Surrogate-model predictions for possibly hypothetical materials (not simulated directly)

ML-r2SCAN meta-GGA run on Th5AlSb3 (P6_3/mcm) finished: interband imaginary permittivity ε″ at 1.25 eV = 29.7
ML-r2SCAN meta-GGA run on LaGa4Sb (Cmmm) finished: interband imaginary permittivity ε″ at 1.25 eV = 52.2
ML-r2SCAN meta-GGA run on Sc3GeAl2 (P4/mmm) finished: interband imaginary permittivity ε″ at 1.25 eV = 29.9
ML-r2SCAN meta-GGA run on Y15Si9C (P6_3mc) finished: interband imaginary permittivity ε″ at 1.25 eV = 18.0
ML-r2SCAN meta-GGA run on Sc2Ir5GePt2 (P4/mbm) finished: interband imaginary permittivity ε″ at 1.25 eV = 32.1
ML-r2SCAN+rVV10 run on La2RhPdSn4 (Amm2) finished: interband imaginary permittivity ε″ at 1.25 eV = 17.2
ML-r2SCAN meta-GGA run on Sc2Zn4InGa3 (P-4m2) finished: interband imaginary permittivity ε″ at 1.25 eV = 31.1
ML-r2SCAN meta-GGA run on Nb2W3Co4 (P-3m1) finished: interband imaginary permittivity ε″ at 1.25 eV = 41.5
ML-r2SCAN meta-GGA run on Ni2ZrSi (P2/m) finished: interband imaginary permittivity ε″ at 1.25 eV = 26.5
ML-r2SCAN meta-GGA run on LaY4S5 (Immm) finished: interband imaginary permittivity ε″ at 1.25 eV = 1.63
ML-r2SCAN meta-GGA run on Mg4Al5Pt (P4/mmm) finished: interband imaginary permittivity ε″ at 1.25 eV = 41.9
ML-r2SCAN meta-GGA run on Si2ReIn2 (I4/mmm) finished: interband imaginary permittivity ε″ at 1.25 eV = 18.7